# A fitted model's guesses for known or invented materials

We ran ML-r²SCAN on LaC3N5 in P21/c and found that its predicted direct band gap is 3.26 eV.
When Zn2PuS4 in I-4 is calculated with ML-r2SCAN+rVV10, the predicted direct band gap is 0.54 eV.